ML-r2SCAN gives Ba3Pt6RhAu6 (P2) a reflectance (550 nm) of 55.8 %.
ML-r2SCAN gives Mn6CuIr (P4/mmm, tetragonal) a reflectance (550 nm) of 56.0 %.
ML-r2SCAN predicts that MgCu4Al6 (P-6m2) has a reflectance (550 nm) of 71.3 %.
ML-r2SCAN gives Sr2NiSbN (P21/m) a reflectance (550 nm) of 36.9 %.
ML-r2SCAN gives Sn2CoRh (P4/mmm, tetragonal) a reflectance (550 nm) of 49.8 %.
ML-r2SCAN gives Sc3MnPd12 (P4/mmm, tetragonal) a reflectance (550 nm) of 55.2 %.
ML-r2SCAN gives LuAuBi (P-62m, hexagonal) a reflectance (550 nm) of 52.6 %.
ML-r2SCAN gives MgCo6Zn (P4/mmm, tetragonal) a reflectance (550 nm) of 63.2 %.
ML-r2SCAN predicts that AgZn2Au6 (P4/mmm, tetragonal) has a reflectance (550 nm) of 73.0 %.
ML-r2SCAN gives Zr5Zn2Ga (I4/mmm, tetragonal) a reflectance (550 nm) of 53.3 %.
ML-r2SCAN gives SnFe11 (P4/mmm, tetragonal) a reflectance (550 nm) of 53.9 %.
ML-r2SCAN predicts that Mn3Cr3AuSe5 (P321) has a reflectance (550 nm) of 33.1 %.
ML-r2SCAN gives La2TaCu3Ga4 (P-4m2, tetragonal) a reflectance (550 nm) of 55.9 %.
ML-r2SCAN gives RaCuAu2 (R-3m, rhombohedral) a reflectance (550 nm) of 52.1 %.
ML-r2SCAN+rVV10 predicts that Ba2CoMgGe2 (P-6m2, hexagonal) has a reflectance (550 nm) of 41.3 %.
ML-r2SCAN predicts that Ba3Mg5 (Cmmm) has a reflectance (550 nm) of 57.6 %.
ML-r2SCAN gives Sc2TaRu9 (P4/mmm) a reflectance (550 nm) of 63.6 %.
ML-r2SCAN predicts that PtRhRu (I4mm) has a reflectance (550 nm) of 79.5 %.
ML-r2SCAN predicts that YPt2ZnSi (P4/nmm, tetragonal) has a reflectance (550 nm) of 49.2 %.
ML-r2SCAN+rVV10 predicts that VRuBi (P4/nmm, tetragonal) has a reflectance (550 nm) of 59.1 %.
ML-r2SCAN predicts that Ni8SnAs2 (P-1) has a reflectance (550 nm) of 52.4 %.
ML-r2SCAN predicts that Si4FeNi5 (P4/mmm, tetragonal) has a reflectance (550 nm) of 51.6 %.
ML-r2SCAN gives Ca4CuSn3 (P4/mmm, tetragonal) a reflectance (550 nm) of 55.2 %.
ML-r2SCAN gives Y3Rh3Si8 (F-43m, cubic) a reflectance (550 nm) of 50.6 %.